Machine-learning estimates, not calculations

surrogate r²SCAN+rVV10 predicts that ZnTe(110) grown on CdSnAs2(101) has a work of interfacial separation of 0.51 J/m^2. surrogate r²SCAN+rVV10 gives NbGa3(001) grown on MoSi2(001) a work of interfacial separation of 3.13 J/m^2. surrogate r²SCAN+rVV10 gives Ag(001) on Ca-ended CaSnO3(010) (orthorhombic perovskite structure) (remark: this method failed a lab check: a work of adhesion's change between two substrates) a work of separation (WoS) of 0.75 J/m^2. surrogate r²SCAN+rVV10 predicts that FePt(100) grown on SnNb2O6(100) (remark: this method failed a lab check: work of separation) has a work of interfacial separation of 1.3 J/m^2. surrogate r²SCAN+rVV10 predicts that Co2MnSi(111) grown on Ni3B(010) has a work of interfacial separation of 4.66 J/m^2. surrogate r²SCAN+rVV10 gives ZrSe2(0001) grown on InGaO3(0001) a work of interfacial separation of 0.25 J/m^2. surrogate r²SCAN+rVV10 predicts that P4/mbm RbAlF4(001) on I-42m Cu2ZnGeS4(001) has a work of interfacial separation of 0.23 J/m^2. surrogate r²SCAN+rVV10 predicts that NaF(100) grown on Ca3GeO(121) has a work of interfacial separation of 0.5 J/m^2. surrogate r²SCAN+rVV10 predicts that Pm-3n W(100) on P6/mmm LaGa2(0001) has a work of interfacial separation of 3.96 J/m^2. surrogate r²SCAN+rVV10 gives CoSb3(110) grown on YNiSb(110) a work of interfacial separation of 2.12 J/m^2. surrogate r²SCAN+rVV10 gives TaSi2(10-10) grown on NiSi2(110) a work of interfacial separation of 2.71 J/m^2. surrogate r²SCAN+rVV10 predicts that LaMg2(100) grown on Ta5N6(0001) has a work of interfacial separation of 2.57 J/m^2. surrogate r²SCAN+rVV10 gives Bi2O3(10-1) grown on SiS2(010) a work of interfacial separation of 0.2 J/m^2. surrogate r²SCAN+rVV10 predicts that ZnSiO3(110) grown on CaO(100) has a work of interfacial separation of 0.73 J/m^2. surrogate r²SCAN+rVV10 gives R-3c Al2O3(11-23) on Fm-3m KF(100) a work of interfacial separation of 1.1 J/m^2. surrogate r²SCAN+rVV10 predicts that ScGe2(001) grown on SnSe(100) [Pnma] (remark: this method failed a lab check: work of separation) has a work of interfacial separation of 0.66 J/m^2. surrogate r²SCAN+rVV10 predicts that Cmcm BaPd(010) on Pa-3 PdAs2(110) has a work of interfacial separation of 1.56 J/m^2. surrogate r²SCAN+rVV10 predicts that MgGeN2(100) grown on Sr4P2O(110) has a work of interfacial separation of 0.91 J/m^2. surrogate r²SCAN+rVV10 predicts that Nb3Sn(111) grown on Ni2In3(0001) has a work of interfacial separation of 3.22 J/m^2. surrogate r²SCAN+rVV10 gives the Al3Sc(111)–PdSi(011) (MnP type) interface (remark: this method has passed no lab check, and failed one on pairs that react) a work of separation (WoS) of 2.57 J/m^2. surrogate r²SCAN+rVV10 gives ScAl3(110) grown on Cr5B3(001) a work of interfacial separation of 4.13 J/m^2. surrogate r²SCAN+rVV10 predicts that P-6m2 MoP(0001) on Fddd Sc2Te3(001) (remark: this method failed a lab check: work of separation) has a work of interfacial separation of 1.89 J/m^2. surrogate r²SCAN+rVV10 gives Cr3C(011) grown on V2GaC(0001) a work of interfacial separation of 5.58 J/m^2. surrogate r²SCAN+rVV10 gives VN(100) grown on CuAu3(111) a work of interfacial separation of 1.48 J/m^2.